{"formula": "Sr3CrSe3O12", "sg": "C2/c", "xc": "ML-DFT (r2SCAN)", "stiffness coefficient c33 [GPa]": 102}
{"formula": "NH4ReO4", "sg": "I41/a, No. 88", "xc": "ML-r²SCAN+rVV10", "maximum longitudinal phonon frequency at the Gamma point [cm⁻¹]": 3436}
{"formula": "InxGa1−xAs (x = 0.125)/HgxMg1−xS (x = 0.25) heterostructure, strained to InP (001)", "xc": "ML-HSE06 with spin–orbit coupling", "estimated band gap of Hg0.25Mg0.75S [eV]": 2.63}
{"formula": "Fm-3m CaF2(110) on P21/c As2Se3(010)", "xc": "ML-r²SCAN+rVV10", "potential step due to the interface dipole [eV]": -0.34}
{"formula": "YGa(BO3)2", "sg": "Pnnm", "xc": "ML-DFT (r2SCAN)", "vibrational Helmholtz free energy at 600 K [meV atom⁻¹]": 13}
{"formula": "Ni3Sb(PO4)4", "sg": "Pm", "xc": "ML-r²SCAN+U", "rms electron group velocity at EF [×10⁵ m/s]": 1.06}
{"formula": "KCe(SeO3)2", "sg": "C2/c", "xc": "ML-r²SCAN+U shifted to the HSE06 gap", "α at 589 nm (direct transitions only) [per μm]": 0.0}
{"formula": "AuSr", "sg": "Pm-3m, No. 221", "xc": "ML-DFT (r2SCAN)", "−ε′/ε″ (633 nm)": 0.86}